Tl in Ag at 750 K
functional: ML-r2SCAN
segregation free energy at grain boundaries (ΔF_seg): -0.23 eV

amorphous Fe80B15P5
functional: ML-r2SCAN
remark: a learned potential made the glass; the modulus is about 15% above a fully relaxed glass's
Young's modulus of elasticity: 163 GPa

monoclinic BaIr4S8 [C2/m], calculated at 300 K
functional: ML-r²SCAN+rVV10
lattice thermal conductivity κ_pure of isotopically pure material: 8.6 W m-1 K-1

double-layer NbOCl2
functional: ML-r²SCAN+rVV10
remark: this method failed a lab check
work of adhesion (W_ad): 0.218 J m⁻²

monoclinic Si2H5IN6SnS [P2_1/c]
functional: ML-r²SCAN+rVV10
hole mass: 3.3 m₀

BaSe(100) [Fm-3m] grown on Bi2Te2Se(0001) [R-3m]
functional: ML-r²SCAN+rVV10
remark: this method failed a lab check
ideal work of separation (W_sep): 0.33 J m⁻²

NaGaC8 [Ama2], (100) surface
functional: ML-r²SCAN+rVV10
workfunction: 2.58 eV

tetragonal Ge2NiAuN [P4/mmm]
functional: ML-r2SCAN
K_0: 150 GPa

rhombohedral Zr8O3N9 [R-3], (2-1-13)-oriented surface
functional: ML-r²SCAN+rVV10
surface formation energy: 1.45 J m⁻²

film of Ti3AlC2 on β-Ga2O3(010)
functional: ML-r²SCAN with HSE06 band edges
remark: this method failed a lab check
barrier height Φ_Bn: 0.07 eV

junction between AlGaP (Al content 81.25%) and GaAsP (P content 18.75%), strained to GaAs (001)
functional: ML-HSE06 with spin–orbit coupling
remark: this method failed a lab check
conduction band lineup (GaAs0.8125P0.1875 measured from Al0.8125Ga0.1875P): 0.35 eV

film of AuCu on CdTe(001)
functional: ML-r²SCAN with HSE06 band edges
remark: this method failed a lab check
barrier height Φ_Bn: 0.39 eV

amorphous Ga54La28Sn18 oxide
functional: ML-r²SCAN+rVV10
remark: a learned potential made the glass
mass per unit volume: 5.82 g/cm³

La4Au3In [Pmm2]
functional: ML-r2SCAN
ΔH_f: -0.81 eV atom⁻¹

monoclinic Cs2NpB2O7 [C2/c]
functional: ML-r2SCAN
hole mass: 31.7 m₀

MgP2 [P43212]
functional: ML-r2SCAN
ε_∞: 6.88

monoclinic AcBa3Ru4 [P2_1/m]
functional: ML-r2SCAN
ΔH_f: 0.04 eV atom⁻¹

LaSn3 on GaAs(001)
functional: ML-r2SCAN
interface energy: 0.04 J m⁻²

monoclinic ordered MgAl2In2Se3.5S1.5 [C2]
functional: ML-r2SCAN
r2SCAN-BTE orientationally averaged lattice thermal conductivity at 300 K in the isotopically pure limit: 0.89 W m-1 K-1

Im-3m W(111) on P3221 CaIr2P2(10-10)
functional: ML-r²SCAN+rVV10 with HSE06 band edges
remark: this method failed a lab check
barrier height Φ_Bn: 0.42 eV

Be3Zn9Te8S4 [Fddd]
functional: ML-r²SCAN+rVV10
hole mass: 0.52 m₀

monoclinic La2ScAlO6 [P2_1/c]
functional: ML-r2SCAN
static ε_r: 26.7

Si3Pd deposited on a-Al2O3
functional: ML-r2SCAN
remark: a learned potential made the glass
work of separation with slabs frozen at the interface geometry: 1.64 J m⁻²

LiCl(100) [Fm-3m]/Xe(110) [Fm-3m] junction
functional: ML-r²SCAN+rVV10 with HSE06 band edges
valence band lineup (LiCl measured from Xe): 0.14 eV